Machine-learning estimates for real and hypothetical materials (not first-principles results)

hexagonal Y2PtZn2P3 [P63/mmc]; ML-r2SCAN, from the Fermi surface; average Drude plasma frequency: 3.25 eV
orthorhombic B3Ir5 [Cmmm]; ML-DFT (r2SCAN); Drude plasma energy ħΩ_p: 5.46 eV
Ga3PtBi [P21/m]; ML-r2SCAN+rVV10; Drude plasma energy ħΩ_p: 4.78 eV
orthorhombic Cr5FeRh6 [Immm]; ML-DFT (r2SCAN); Drude plasma energy ħΩ_p: 3.58 eV
monoclinic Sr2IrGe2 [C2/m]; ML-DFT (r2SCAN); Drude plasma energy ħΩ_p: 2.62 eV
cubic Fe3Rh4Cd [Im-3m]; ML-DFT (r2SCAN); Drude plasma energy ħΩ_p: 4.69 eV
orthorhombic CaScNi2Ga [Imm2]; ML-DFT (r2SCAN); Drude plasma energy ħΩ_p: 4.11 eV
La2IrAl3 [R-3m]; ML-DFT (r2SCAN); Drude plasma energy ħΩ_p: 3.88 eV
MoSc2Rh3 [Cmmm]; ML-DFT (r2SCAN); Drude plasma energy ħΩ_p: 4.44 eV
orthorhombic Ba4Cd4Sn3Ge [Pnma]; ML-DFT (r2SCAN); Drude plasma energy ħΩ_p: 1.00 eV
tetragonal La3RhS2 [I4/mmm]; ML-r2SCAN+rVV10; Drude plasma energy ħΩ_p: 3.43 eV
monoclinic Gd6Ir2O [P21/c]; ML-DFT (r2SCAN); Drude plasma energy ħΩ_p: 1.65 eV